Q: What does ML-r²SCAN+rVV10 give for Bi(0001) on top of OsB2(210) (remark: this method failed a lab check)?
A: The work of separation is 1.2 J/m².

Q: What does ML-r²SCAN+rVV10 give for Ca(111) on top of Sr-ended SrMoO3(001) (remark: this method failed a lab check)?
A: The work of separation is 1.1 J/m².

Q: What does ML-r²SCAN+rVV10 give for Ga(010) on Si3N4(10−10) (β-silicon nitride structure) (remark: this method failed a lab check)?
A: The work of separation is 2.0 J/m².

Q: What does ML-r²SCAN+rVV10 give for Rh(001) on top of NbSi2(11−21) (remark: this method failed a lab check)?
A: The work of separation is 5.2 J/m².

Q: What does ML-r²SCAN+rVV10 give for CuZn(110) on top of Mg-ended MgB2(0001) (remark: this method failed a lab check)?
A: The work of separation is 2.5 J/m².

Q: What does ML-r²SCAN+rVV10 give for Fe(110) on top of Ni2B(112) (remark: this method failed a lab check)?
A: The work of separation is 4.6 J/m².

Task: estimate the ML-r²SCAN+rVV10 result for Ca(001) on top of Ga-ended Ti2GaC(0001) (remark: this method failed a lab check).
Answer: work of separation 1.8 J/m²

Q: What does ML-r²SCAN+rVV10 give for Cu(001) on top of tetragonal zirconia-structured ZrO2(101) (remark: this method failed a lab check)?
A: The work of separation is 1.1 J/m².